Machine-learning estimates, not calculations

Calculations on NiAl (110)/Ti-terminated 312 MAX-type Ti3SiC2 (0001) with surrogate r²SCAN+rVV10 (remark: this method has passed no lab check, and failed one on pairs that react) yield a W_sep of 4.09 J m-2.
Calculations on the Pm-3m NdCd (100)/Fm-3m Au (110) interface with surrogate r²SCAN+rVV10 yield a W_sep of 3.4 J m-2.